These calculated values have been blurred a little, so none is exact

Al2O3 (space group C2/m), K migration by the interstitial mechanism, θ-phase, charge +1 / approximate HSE / [0 1 0] migration barrier: 0.88 eV
HfO₂ (hafnium(IV) oxide) (space group Pca2₁, orthorhombic), complex of an oxygen vacancy defect and an oxygen vacancy defect / approximate HSE / transition level ε(2+/+) measured from the VBM: 3.76 eV
wurtzite gallium mononitride (space group P6₃mc, hexagonal), complex of zinc substituting for gallium and indium substituting for gallium / approximate HSE / complex binding energy ((In_Ga-Zn_Ga)⁻ formed from In_Ga⁰ + Zn_Ga⁻, energy cost of separating the pair): 0.29 eV